crystal & symmetry & theory & CBM effective mass [m0] \\
\hline
monoclinic K2Sr3Sn2Se9 & P2_1, No. 4 & ML-r2SCAN meta-GGA & 0.77 \\
monoclinic RbAgHgCl4 & P2_1/m, No. 11 & ML-r2SCAN+rVV10 & 0.53 \\
Ba2CoSeO6 & Fm-3m & ML-r2SCAN meta-GGA & 0.36 \\
tetragonal Rb2AsSbS4 & I-42m, No. 121 & ML-r2SCAN+rVV10 & 0.75 \\
tetragonal ordered RbSr3Mg0.5Cd0.5As2P & P-4m2, No. 115 & ML-r2SCAN+rVV10 & 0.256 \\
Cs4Y3BiSe8 & R-3m & ML-r2SCAN+rVV10 & 0.53 \\
Rb3Sn2Bi2Cl3F13 & P-1 & ML-r2SCAN+rVV10 & 2.9 \\
monoclinic ZnScF5 & C2/c, No. 15 & ML-r2SCAN meta-GGA & 1.49 \\
monoclinic C8H6Br2CdN4 & P2_1/c, No. 14 & ML-r2SCAN+rVV10 & 6.2 \\
cubic Sr3CdO4 & Pm-3m, No. 221 & ML-r2SCAN meta-GGA & 0.29 \\
orthorhombic AlBF4 & Pnma, No. 62 & ML-r2SCAN meta-GGA & 0.91 \\
monoclinic Na2Cr2GeSe6 & C2/m, No. 12 & ML-r2SCAN meta-GGA & 1.53 \\